Surrogate-model predictions

formula & space group & system & functional & remark & result \\
\hline
HfSiO4 & I41/amd & substitutional germanium on the hafnium sublattice next to a zirconium atom occupying a hafnium site & surrogate HSE06 & - & binding energy evaluated at the conduction band's bottom -0.35 eV \\
wurtzite BeO & P63mc & 1NN complex of one Mg atom in place of a host Be atom with the Hf_Be substitutional defect & estimated HSE06 & - & complex binding energy for total charge +1 0.38 eV \\
Si2N2O & Cmc21 & N_i interstitial next to interstitial sodium & surrogate HSE06 & shallow levels aren't counted & energy of the -1/-2 transition above the valence band top 4.12 eV \\
monoclinic ZrO2 & P21/c & Cu atom at an interstitial site beside a Sn atom occupying a Zr site & ML-estimated HSE06 & - & energy lowering upon pairing, Sn_Zr(0) + Cu_i(+2) → Sn_Zr–Cu_i(+2) 0.18 eV \\
4H-SiC & - & complex of a Be atom occupying a Si site and Te at a C site & surrogate HSE06 & - & E_B (neutral) 6.81 eV \\
o-HfO2 & Pca21 & In_Hf-Ta_Hf pair & surrogate HSE06 & shallow levels aren't counted & transition level above valence band (-2/-3) 5.4 eV \\
HfZrO4 & Pc & V_Zr defect as a nearest neighbour of the Mg_Zr substitutional defect, an ordered alloy & surrogate HSE06 & shallow levels aren't counted & location of ε(0/-1) above the valence band edge 1.41 eV \\
wurtzite GaN & - & indium on the gallium site next to a missing gallium atom & ML-estimated HSE06 & - & binding energy (positive if they attract) (between neutral defects) 0.11 eV \\